Crystal, Space group, System, Method, Remark, Result
PbCaN₂, "I-42d, #122", "Ca/Pb site exchange, charge: 0", ML-r2SCAN, -, swap energy ΔE_swap for two nearby atoms 1.93 eV
Tl₅Ag₃P₄S₁₂, "C2/c, #15", point defect Ti_Ag, "an ML model of the study of a defect (r²SCAN+rVV10, against HSE06's band edges)", further charges may be stable, E_f(defect) at EF = (EV + EC)/2 for the most favorable chemical potentials 2.24 eV